Machine-learning estimates, not calculations

ML-hybrid DFT (HSE06) gives a defect pair of beryllium replacing lanthanum and zirconium replacing lanthanum in rhombohedral LaAlO3 in R-3c, #167 (remark: shallow levels aren't counted) a (-1/-2) CTL above the VBM of 4.96 eV.
estimated hybrid DFT (HSE06) predicts that Li on Al's site next to interstitial O in θ-Al2O3 in C2/m (remark: shallow levels aren't counted) has a (-2/-4) CTL above the VBM of 4.46 eV.